Machine-learned estimates follow: all values approximate what the named method would give, and none is a calculation or measurement. Some random noise has been added.

For an interface holding Ti impurities at 2.9e14 cm⁻² between Ag(001) and tetragonal zirconia-structured ZrO2(101) (remark: this method failed a lab check: a work of adhesion's change between two substrates), the ML-estimated r2SCAN+rVV10 separation energy per unit area (after relaxation, impurity kept on the side that minimizes the energy) is 1.2 J/m^2.
Using ML-estimated DFT-HSE06, we find that the capture energy (drop in energy on adding one neutral interstitial to the neutral cluster) for the Na interstitial attached to a complex of one vacancy and one Bi on adjoining lattice sites in germanium is 1.9 eV.
For reference, the ML-estimated DFT-r2SCAN work of separation after relaxation for W(110)/V-terminated V3Si(001) with H at an areal density of 6.9 nm^-2 between film and substrate (remark: not checked against measurements) is about 3.3 J/m^2.
Q: What is the ML-estimated DFT-r2SCAN segregation energy (best interface site versus semiconductor bulk, negative values favour pile-up) for Te substituting for Si at the Si(001) face beneath a layer of Ta2Co (relaxed from COD 1524529) (remark: an idealized interface)? A: -1.72 eV.
In this work, the binding energy (neutral defects, positive means attraction) for a substitutional molybdenum atom next to a substitutional palladium atom in α-germanium at the ML-estimated DFT-HSE06 level is 0.36 eV.
Using ML-estimated DFT-HSE06, we find that the Eb for neutral pair from neutral constituents (positive if bound) for the complex formed by an interstitial Ru atom and an interstitial Cr atom in 2H-tungsten diselenide is 1.10 eV.
Estimated interfacial segregation energy (energy at the preferred interface site, taking the semiconductor interior as zero) for a single Sn atom replacing Si at the interface that Si(001) forms with amorphous Ta0.7La0.3O2.2 (remark: an idealized interface; a learned potential made the glass) (ML-estimated DFT-r2SCAN): 0.0 eV.
Result for an overlayer of Ag(001) on Ta2B(101) with Zr at 0.81 monolayer coverage at the buried interface (remark: not checked against measurements), ML-estimated DFT-r2SCAN level, relaxed work of separation (impurity left on the energetically preferred surface): 2.1 J/m^2.
The value we adopt for the ML-estimated DFT-HSE06 association energy for neutral pair from neutral constituents (positive if bound) of the Fe_Ti–Bi_Ti complex in anatase titania (I4_1/amd, tetragonal) is 3.5 eV.
For a cluster of two Ga and two P substituted next to a vacancy in diamond-cubic Ge, the ML-estimated DFT-HSE06 total binding energy (fully separated minus clustered, neutral charge states throughout) is 3.83 eV.
Modelling ZnAl2O4(001) covered first with 1.00 ML of N and then with Sn(100) (remark: not checked against measurements) with ML-estimated DFT-r2SCAN, one finds that the relaxed film-substrate work of separation is 0.06 J/m^2.
The ML-estimated DFT-r2SCAN prediction for the relaxed film-substrate work of separation of RuO2(110) covered first with 8.9e14 atoms/cm² of B and then with Ni(111) (remark: not checked against measurements) is 2.9 J/m^2.
If ML-estimated DFT-HSE06 is used for the barium-carbon pair (Ba_Ge–C_i) in zinc-blende SiGe (alloy with ordered site occupancy), the resulting binding energy (positive if they attract) (between neutral defects) is 2.1 eV.
